ordered CuGa0.5Al1.5 [P-4m2] by ML-r2SCAN => resistivity times mean free path along worst axis 10.1 ×10⁻¹⁶ Ω m²
Nb2Pd8Li [C2/m] by ML-r2SCAN => resistivity times mean free path along worst axis 27.1 ×10⁻¹⁶ Ω m²
W4Mn3 [I4/mmm] by ML-r2SCAN => resistivity times mean free path along worst axis 38.0 ×10⁻¹⁶ Ω m²
Ni12Sb2Pt [P4/mmm] by ML-r2SCAN => resistivity times mean free path along worst axis 18.0 ×10⁻¹⁶ Ω m²
Y8Zn3CuSi8Rh20 [P4/mbm] by ML-r2SCAN => resistivity times mean free path along worst axis 61 ×10⁻¹⁶ Ω m²
Ti8Rh7Te15 [Imm2] by ML-r2SCAN => resistivity times mean free path along worst axis 96 ×10⁻¹⁶ Ω m²
GaSn4 [C2/m] by ML-r2SCAN => resistivity times mean free path along worst axis 10.9 ×10⁻¹⁶ Ω m²
Pt2PdAl [C2/m] by ML-r2SCAN => resistivity times mean free path along worst axis 15.3 ×10⁻¹⁶ Ω m²
Hf3FeB7 [Cmcm] by ML-r2SCAN => resistivity times mean free path along worst axis 32.4 ×10⁻¹⁶ Ω m²
Sc4ZnAlN2 [P-6m2] by ML-r2SCAN => resistivity times mean free path along worst axis 103 ×10⁻¹⁶ Ω m²
YVRh2 [P4/mmm] by ML-r2SCAN => resistivity times mean free path along worst axis 22.1 ×10⁻¹⁶ Ω m²
Ti2Pd4Pt [C2/m] by ML-r2SCAN => resistivity times mean free path along worst axis 22.5 ×10⁻¹⁶ Ω m²